Approximate values from a learned model for real and hypothetical materials

When amorphous Hf-P-Nb-O (cation ratio Hf:P:Nb = 48:32:20) is calculated with ML-r2SCAN+rVV10 (remark: a learned potential made the glass), the Young's modulus (Y) is 83 GPa.
We ran ML-r2SCAN+rVV10 on amorphous (Zr0.44Hf0.43Ge0.13)O2 (remark: a learned potential made the glass) and found that its Young's modulus (Y) is 134 GPa.
When amorphous In-Si-Se (18 at.% Si and 12 at.% Se, balance In) is calculated with ML-r2SCAN+rVV10 (remark: a learned potential made the glass), the Young's modulus (Y) is 43.2 GPa.
When amorphous Si-B-Al-O (cation ratio Si:B:Al = 86:8:6) is calculated with ML-r2SCAN+rVV10 (remark: a learned potential made the glass), the Young's modulus (Y) is 64 GPa.
We ran ML-r2SCAN+rVV10 on amorphous Ge-Al-Mg-Si-O (cation ratio Ge:Al:Mg:Si = 42:28:19:11) (remark: a learned potential made the glass) and found that its Young's modulus (Y) is 93 GPa.
We ran ML-r2SCAN+rVV10 on amorphous Zr45Mg37Mo18 oxide (remark: a learned potential made the glass) and found that its Young's modulus (Y) is 113 GPa.
When amorphous C-B (13 at.% B, balance C, 3.203 g/cc) is calculated with ML-r2SCAN+rVV10 (remark: a learned potential made the glass), the Young's modulus (Y) is 715 GPa.
When amorphous Ni66Zr28Si6 is calculated with ML-DFT (r2SCAN) (remark: a learned potential made the glass; the modulus is about 15% above a fully relaxed glass's), the Young's modulus (Y) is 115 GPa.
When amorphous Se-Ag-In (20 at.% Ag and 5 at.% In, balance Se) is calculated with ML-r2SCAN+rVV10 (remark: a learned potential made the glass), the Young's modulus (Y) is 25.2 GPa.
When amorphous W-Hf-Ge-O (cation ratio W:Hf:Ge = 56:33:11) is calculated with ML-r2SCAN+rVV10 (remark: a learned potential made the glass), the Young's modulus (Y) is 50.8 GPa.
We ran ML-DFT (r2SCAN) on amorphous Ni-Co-W-Ta (31 at.% Co, 20 at.% W and 6 at.% Ta, balance Ni) (remark: a learned potential made the glass; the modulus is about 15% above a fully relaxed glass's) and found that its Young's modulus (Y) is 167 GPa.
We ran ML-r2SCAN+rVV10 on amorphous Ti-Nb-Si-W-O (cation ratio Ti:Nb:Si:W = 61:17:15:7) (remark: a learned potential made the glass) and found that its Young's modulus (Y) is 89 GPa.
We ran ML-r2SCAN+rVV10 on amorphous Te61Nb39 oxide (remark: a learned potential made the glass) and found that its Young's modulus (Y) is 55 GPa.
When amorphous Te90Zr10 oxynitride with 10% N is calculated with ML-r2SCAN+rVV10 (remark: a learned potential made the glass), the Young's modulus (Y) is 46.5 GPa.
When amorphous Mg-Ge-B-O (cation ratio Mg:Ge:B = 39:35:26) is calculated with ML-r2SCAN+rVV10 (remark: a learned potential made the glass), the Young's modulus (Y) is 83 GPa.
When amorphous Al-Sn-W-O (cation ratio Al:Sn:W = 57:30:13) is calculated with ML-r2SCAN+rVV10 (remark: a learned potential made the glass), the Young's modulus (Y) is 130 GPa.
When amorphous (Zr0.54Ti0.38Si0.08)O2 is calculated with ML-r2SCAN+rVV10 (remark: a learned potential made the glass), the Young's modulus (Y) is 127 GPa.
When amorphous Si0.618B0.326C0.056:H (11 at.% H, 2.113 g/cc) is calculated with ML-r2SCAN+rVV10 (remark: a learned potential made the glass), the Young's modulus (Y) is 112 GPa.
We ran ML-r2SCAN+rVV10 on amorphous La-Zr-Ta-O (cation ratio La:Zr:Ta = 64:32:4) (remark: a learned potential made the glass) and found that its Young's modulus (Y) is 94 GPa.
When amorphous B-Al-Zn-O (cation ratio B:Al:Zn = 63:33:4) is calculated with ML-r2SCAN+rVV10 (remark: a learned potential made the glass), the Young's modulus (Y) is 60 GPa.
When amorphous Sc78B16Ta6 is calculated with ML-DFT (r2SCAN) (remark: a learned potential made the glass; the modulus is about 15% above a fully relaxed glass's), the Young's modulus (Y) is 61 GPa.
We ran ML-r2SCAN+rVV10 on amorphous Al-Si-Zr-O (cation ratio Al:Si:Zr = 53:38:9) (remark: a learned potential made the glass) and found that its Young's modulus (Y) is 106 GPa.
We ran ML-r2SCAN+rVV10 on amorphous Si26.1Al12.2Y2.4O29.6N29.6 (remark: a learned potential made the glass) and found that its Young's modulus (Y) is 169 GPa.
We ran ML-r2SCAN+rVV10 on amorphous Mo54Te32Ti10Al4 oxide (remark: a learned potential made the glass) and found that its Young's modulus (Y) is 48.8 GPa.
When amorphous W75Co25 is calculated with ML-DFT (r2SCAN) (remark: a learned potential made the glass; the modulus is about 15% above a fully relaxed glass's), the Young's modulus (Y) is 213 GPa.
When amorphous SiC0.393N0.246 (2.716 g/cc) is calculated with ML-r2SCAN+rVV10 (remark: a learned potential made the glass), the Young's modulus (Y) is 208 GPa.
When amorphous Te-Ga-S (9 at.% Ga and 8 at.% S, balance Te) is calculated with ML-r2SCAN+rVV10 (remark: a learned potential made the glass), the Young's modulus (Y) is 20.5 GPa.
We ran ML-r2SCAN+rVV10 on amorphous Ga46Hf26S28 (remark: a learned potential made the glass) and found that its Young's modulus (Y) is 88 GPa.
We ran ML-DFT (r2SCAN) on amorphous Zr-Fe-P (34 at.% Fe and 5 at.% P, balance Zr) (remark: a learned potential made the glass; the modulus is about 15% above a fully relaxed glass's) and found that its Young's modulus (Y) is 81 GPa.
When amorphous Si53B37Ca10 oxide is calculated with ML-r2SCAN+rVV10 (remark: a learned potential made the glass), the Young's modulus (Y) is 49.5 GPa.
When amorphous (Al0.53Y0.25La0.22)2O3 is calculated with ML-r2SCAN+rVV10 (remark: a learned potential made the glass), the Young's modulus (Y) is 108 GPa.
When amorphous Ga-Sn-O (cation ratio Ga:Sn = 51:49) is calculated with ML-r2SCAN+rVV10 (remark: a learned potential made the glass), the Young's modulus (Y) is 131 GPa.